## Cu4Se3S [P-43m], Cu migration by the vacancy mechanism, charge: 2, path: the easiest
ML-r2SCAN on a learned potential's paths results
migration barrier: 0.57 eV

## SnCu(SeO₄)₂ [Cc]
ML-r2SCAN+U results
estimated Eg: 2.00 eV

## BaGa₂Sb₂ [Pnma], (101) slab
ML-r2SCAN+rVV10 results
ionization energy: 3.50 eV

## KNaBaSiS₄ [P2₁], temperature: 300
ML-r²SCAN results
Tr(κL)/3 of the isotopically pure material at room temperature (BTE, r2SCAN functional): 0.64 W/m-K

## interface of AlAs₀.₅₆₂₅Sb₀.₄₃₇₅ with Al₀.₈₁₂₅Ga₀.₁₈₇₅As₀.₈₇₅P₀.₁₂₅, coherently strained to (001)-oriented GaAs
ML-HSE06+SOC results
remark: this method failed a lab check
ΔEv (AlAs₀.₅₆₂₅Sb₀.₄₃₇₅ relative to Al₀.₈₁₂₅Ga₀.₁₈₇₅As₀.₈₇₅P₀.₁₂₅): 0.70 eV

## CrGe5MoO12 [Aea2]
ML-r2SCAN+U results
estimated Eg: 1.04 eV

## sodium orthotantalate [P2/c], (001) slab
ML-r2SCAN+rVV10 results
ionization energy: 5.03 eV

## Rb₂ZnSiGeS₆ [Cm]
ML-r²SCAN results
incompressibility: 20.0 GPa

## Tl₁₆Zn₇WTe₁₆ [P1]
ML-r²SCAN results
ΔEf: -0.32 eV atom⁻¹

## glassy SiHfLaGeOxNy (Si:Hf:La:Ge = 49:27:16:8, O:N = 83:17)
ML-r²SCAN results
remark: a learned potential made the glass
low-frequency dielectric constant: 11.7

## Sr₅Cr₃O₁₂Cl [P6₃]
ML-r2SCAN+U results
remark: without LO-TO splitting
maximum zone-center phonon frequency (no LO-TO splitting): 909 cm^-1

## γ-magnesium orthogermanate, nitrogen-for-oxygen substitution (N_{O})
ML-HSE results
remark: further charges may be stable
(+1/0) defect level above the top of the valence band: 1.62 eV

## BaCuZnF₇ [P2₁/c]
ML-r²SCAN results
mh*: 18.5 m0

## titanium [P6₃/mmc], dilute Al solute
ML-r²SCAN results
solution energy referenced to the solute's elemental chemical potential: -1.01 eV

## glassy Sn₀.₆₈La₀.₁₇Hf₀.₀₈Y₀.₀₇O₁.₈₈
ML-r2SCAN+rVV10 results
remark: a learned potential made the glass
ρ: 6.64 g cm⁻³

## Ir₄Be₃Mg [P4/mmm], (101) slab
an ML model of the study of adsorption in HSE06+D4 (starting from r2SCAN+rVV10's structures) results
ΔE_S* (HSE06+D4): -2.68 eV

## Nb₂Fe₃Ni [R-3m]
ML-r²SCAN results
unscreened plasma frequency: 2.71 eV

## Ca₂Tm₆CAs₆ [Pc]
ML-r²SCAN results
modulus of rigidity: 50 GPa

## cubic CoSi(100)/cubic ScPtSb(100) stack
ML-r2SCAN+rVV10 with HSE06 band edges results
remark: this method failed a lab check
n-type SBH: 0.89 eV

## Tl₂Pd₃S₄ [Fmmm], copper in an interstitial position (Cuᵢ)
an ML model of the study of a defect (r2SCAN, against HSE06's band edges, with one trapped carrier's self-interaction removed) results
remark: further charges may be stable
energy of formation of the defect with the Fermi energy at the gap centre, in the growth limit that favours it: 0.54 eV

## interface of In₀.₈₇₅Al₀.₁₂₅As with In₀.₇₅Ga₀.₂₅P, coherently strained to (001)-oriented InP
ML-HSE06+SOC results
remark: this method failed a lab check
ΔEc (In₀.₇₅Ga₀.₂₅P relative to In₀.₈₇₅Al₀.₁₂₅As): 0.35 eV

## amorphous Sb19S30Se51
ML-r2SCAN+rVV10 results
remark: a learned potential made the glass
ρ: 4.14 g cm⁻³

## amorphous Si67Y26Ca7 oxide
ML-r2SCAN with HSE06's shift results
remark: a learned potential made the glass; this method failed a lab check
estimated Tauc-plot optical bandgap: 6.57 eV

## K(110) on C(111) (diamond type)
ML-r2SCAN+rVV10 results
remark: this method failed a lab check
ideal work of separation: 0.67 J m⁻²